Machine-learning estimates, not calculations

ML-r²SCAN+rVV10 gives AgMg (110)/InTaO4 (010) (wolframite structure) (remark: this method failed a lab check: a work of adhesion's change between two substrates) an ideal work of separation of 1.8 J/m².

ML-r²SCAN+rVV10 gives Zr (0001)/PbWO4 (101) (scheelite structure) (remark: this method failed a lab check: a work of adhesion's change between two substrates) an ideal work of separation of 2 J/m².

ML-r²SCAN+rVV10 predicts that tetragonal Ba2HfS4 (001) covered by ε-ZnO2H2 (001) has an ideal work of separation of 1.3 J/m².

ML-r²SCAN+rVV10 predicts that cubic CdTe (110) covered by rhombohedral Ga3PO7 (11-20) has an ideal work of separation of 1.2 J/m².

ML-r²SCAN+rVV10 predicts that hexagonal VB2 (10-11) covered by orthorhombic CrB (021) has an ideal work of separation of 5.3 J/m².

ML-r²SCAN+rVV10 gives Pm-3m TaIr3(110) on Pnma Sb2Se3(101) (remark: this method failed a lab check: work of separation) an ideal work of separation of 2.8 J/m².

ML-r²SCAN+rVV10 gives P63/mmc AlTi4N3(0001) on Fm-3m ThSe(100) an ideal work of separation of 2.4 J/m².

ML-r²SCAN+rVV10 predicts that Pm-3m SrHg(111) on P-3m1 Ba5Ta4O15(0001) (remark: this method failed a lab check: work of separation) has an ideal work of separation of 1.5 J/m².

ML-r²SCAN+rVV10 gives cubic Co2MnSi (110) covered by hexagonal Pd2Ge (10-10) an ideal work of separation of 3.3 J/m².

ML-r²SCAN+rVV10 predicts that cubic Co2MnSi (111) covered by body-centered tetragonal Pa (101) has an ideal work of separation of 4.9 J/m².

ML-r²SCAN+rVV10 predicts that rhombohedral YOF (0001) covered by orthorhombic PbCl2 (001) has an ideal work of separation of 0.3 J/m².

ML-r²SCAN+rVV10 gives L-Mg2NF (001) covered by cubic GeTe (100) an ideal work of separation of 1 J/m².

ML-r²SCAN+rVV10 predicts that Pt(111) on TaB(101) (CrB structure) (remark: this method has passed no lab check, and failed one on pairs that react) has an ideal work of separation of 5.2 J/m².

ML-r²SCAN+rVV10 gives monoclinic Ni3Sn4 (100) covered by cubic YSe (100) an ideal work of separation of 1.9 J/m².

ML-r²SCAN+rVV10 predicts that Fd-3m YPt2(111) on Fd-3m Si(100) (remark: this method failed a lab check: work of separation) has an ideal work of separation of 3 J/m².

ML-r²SCAN+rVV10 predicts that antifluorite Na2Te (110) covered by tetragonal Zr3Te (110) (remark: this method failed a lab check: work of separation) has an ideal work of separation of 1.2 J/m².

ML-r²SCAN+rVV10 gives cubic Ca (111) covered by cubic PtAl (111) an ideal work of separation of 3.2 J/m².

ML-r²SCAN+rVV10 gives cubic V3Sn (110) covered by cubic Mo3Ge (110) an ideal work of separation of 6.8 J/m².

ML-r²SCAN+rVV10 gives Fm-3m Ni(100) on P3121 Se(10-10) (remark: this method failed a lab check: work of separation) an ideal work of separation of 3.3 J/m².

ML-r²SCAN+rVV10 predicts that Im-3m Li(110) on P-6m2 LiPd(0001) has an ideal work of separation of 2.5 J/m².

ML-r²SCAN+rVV10 gives R-3m PdCoO2(0001) on I4/mcm Mo5Si3(101) an ideal work of separation of 5.5 J/m².

ML-r²SCAN+rVV10 gives orthorhombic ScGe (111) covered by fcc Cu (110) an ideal work of separation of 2.4 J/m².

ML-r²SCAN+rVV10 predicts that P42/mnm V8N(100) on Fd-3m LiZn(100) has an ideal work of separation of 2.7 J/m².

ML-r²SCAN+rVV10 predicts that rhombohedral RbLuO2 (0001) covered by full-Heusler Co2FeAl (111) (remark: this method failed a lab check: work of separation) has an ideal work of separation of 0.4 J/m².

ML-r²SCAN+rVV10 gives Pm-3m ScAl3(111) on P63/mmc RhTe(10-10) an ideal work of separation of 1.7 J/m².

ML-r²SCAN+rVV10 gives Al (001)/SiO2 (0001) (quartz structure) (remark: this method failed a lab check: a work of adhesion's change between two substrates) an ideal work of separation of 0.2 J/m².

ML-r²SCAN+rVV10 gives NiAl(110) on HfO2(−111) (baddeleyite structure) (remark: this method failed a lab check: a work of adhesion's change between two substrates) an ideal work of separation of 1 J/m².

ML-r²SCAN+rVV10 predicts that Fm-3m PrH2(110) on Fdd2 Sr3As4(110) (remark: this method failed a lab check: work of separation) has an ideal work of separation of 1.1 J/m².

ML-r²SCAN+rVV10 gives P63mc Ru7B3(11-20) on R3m RbIO3(11-20) (remark: this method failed a lab check: work of separation) an ideal work of separation of 1.8 J/m².

ML-r²SCAN+rVV10 predicts that hexagonal MoS2 (0001) covered by rhombohedral double perovskite Ba2BiSbO6 (0001) has an ideal work of separation of 0.3 J/m².

ML-r²SCAN+rVV10 gives cubic BaF2 (111) covered by orthorhombic Zr2Se (010) (remark: this method failed a lab check: work of separation) an ideal work of separation of 0.9 J/m².

ML-r²SCAN+rVV10 gives SiC (110) (F-43m) covered by orthorhombic Pd2B (101) (remark: this method failed a lab check: work of separation) an ideal work of separation of 2.5 J/m².